Crystal	Symmetry	System	Theory	Remark	Result
Li3GaO3	P2_1/c, no. 14	Zn substituting for Li (ZnLi)	ML-r²SCAN with HSE06 band edges	further charges may be stable	(1+/0) charge transition level above the VBM 4.90 eV
SrAu2S2	I4_1/amd, no. 141	Li substituting for Sr (LiSr)	ML-HSE06	further charges may be stable	(0/1−) charge transition level above the VBM 0.01 eV
Ga3S4	Fd-3m, no. 227	neutral vacant S site (VS), S-rich conditions	ML-r²SCAN	-	formation energy 1.08 eV
platinum (111) surface	-	-	ML-RPBE	-	ΔE_ads(OH) at the RPBE level 0.93 eV
Cu alloyed with As (T = 450 K)	-	-	ML-r²SCAN	-	intergranular segregation free energy -0.63 eV
Ba8Fe3P4Pt21Au4	I4/mmm, no. 139	-	ML-r²SCAN	-	ΔH_f -0.75 eV atom⁻¹
B2 YAg	-	-	ML-r²SCAN	-	estimated bandgap energy 0.00 eV
bilayer GaGeTe	-	-	ML-r²SCAN+rVV10	this method failed a lab check	work of adhesion (W_ad) 0.251 J/m^2
Pd alloyed with O (T = 900 K)	-	-	ML-r²SCAN	-	intergranular segregation free energy -0.49 eV
CaMg3Br8	R-3m, no. 166	-	ML-r²SCAN+rVV10	-	electron band mass 0.35 m₀
InGdHf2O7	Imma, no. 74	Gd_In + In_Gd antisite pair, charge: 0	ML-r²SCAN	-	total energy change on exchanging the positions of two nearby atoms 0.68 eV
Mg(0001) on top of rutile-structured IrO2(110)	-	-	ML-r²SCAN+rVV10	this method failed a lab check	separation work 3.84 J/m^2